# Predictions of a model fitted to DFT for real and hypothetical materials

compound & space group & system & method & result \\
\hline
orthorhombic HfCs2O3 & Cmc2_1 & - & ML-r²SCAN & clamped-ion dielectric permittivity ε(∞) 3.12 \\
tetragonal CuVK2P3O12 & P4/nmm & - & ML-r²SCAN & bulk elastic modulus 49.3 GPa \\
film of Cu(001) on olivine-type Mg2SiO4(100) & - & - & ML-r2SCAN+rVV10 with HSE06 band edges & Ec − EF at the interface 3.30 eV \\
(01-11) trigonal Pb6Pt2Ni surface & P-3m1 & - & ML-r²SCAN & ΔE_F* (r2SCAN) -0.52 eV \\
TlBa2(OH)7 & C2/c & - & ML-HSE & estimated E_gap 4.11 eV \\
triclinic RbNa2Sb3PbSe7 & P-1 & - & ML-r2SCAN+rVV10 & enthalpy of formation -0.74 eV atom⁻¹ \\
cubic GaNiPd2 & Fm-3m & Ni–Ga antisite pair, charge: 0 & ML-r²SCAN & energy required to interchange two atoms on nearby lattice sites 0.47 eV \\
Li2Fe2Ru2O9 & Pbcn & - & ML-r²SCAN & bulk elastic modulus 150 GPa \\